These calculated values have been blurred a little, so none is exact.

The energy of segregation to the interface from within GaAs that approximate r2SCAN meta-GGA assigns to In_Al or In_Ga at the Al₀.₂₅Ga₀.₇₅As/GaAs(001) interface (impurity sheet density 1.56×10¹⁴ cm⁻²) is 0.00 eV.
System: the interface between ScCo and 3C-SiC(110) (remark: this method failed its lab check); functional: approximate r2SCAN with HSE06 band edges; n-type barrier height: about 0.56 eV.
When a film of crystalline W₃Ti on amorphous Al₂O₃, with 4.5 O/nm² at the interface (remark: a learned potential made the glass) is treated with approximate r2SCAN meta-GGA, the W_sep (unrelaxed) is about 2.6 J/m^2.
If approximate r2SCAN meta-GGA is used for the fluorine–silicon complex (F_{O}–Si_{Hf}) in hafnon (hafnium orthosilicate), the resulting lowest energy found at a separation of 4.53 Å relative to the nearest-neighbor pair (charge state +1) is 0.7 eV.
The approximate HSE06 hybrid DFT functional places the pair binding energy for S_{N} (q = +1) + Zn_{Al} (q = -1) ⇌ (S_{N}-Zn_{Al}) (q = 0) (> 0 is attractive) for the sulfur–zinc complex (S_{N}–Zn_{Al}) in aluminum nitride (AlN) at 1.1 eV.
In approximate HSE06 hybrid DFT, the metastable (3+/2+) CTL above the VBM associated with the arsenic–gallium complex (As_{N}–Gaᵢ) in gallium(III) nitride (GaN) is 1.4 eV.
The Wad (unrelaxed) for 1L-GaSe contacted by Ag(111), according to approximate r2SCAN+rVV10, is 0.9 J/m^2.
Within the approximate r2SCAN+rVV10 with HSE06 band edges approximation, the n-type barrier height for the C(111) (diamond type)/Ni(001) interface takes the value 3.9 eV.
Next is substitutional S on Ge site 6 of plane 3, with 1 Ge and 3 Si nearest neighbors, in wide sample 1 of an amorphous Ti₀.₅₀(Si,Ge)0.50 contact to Si₀.₅Ge₀.₅, where approximate r2SCAN (VASP, relaxed) puts the energy change on segregation from the bulk at -1.48 eV.
Turning to HfSeS on WSeS (remark: this method failed a lab check: barrier for holes), the approximate r2SCAN+rVV10 with HSE06 band edges Ev(WSeS) - Ev(HfSeS) amounts to 0.00 eV.
Question: For the B-type pentoxide-structured Ta₂O₅(111)/Ag(001) interface, what is the n-type barrier height in approximate r2SCAN+rVV10 with HSE06 band edges? Answer: about 0.53 eV.
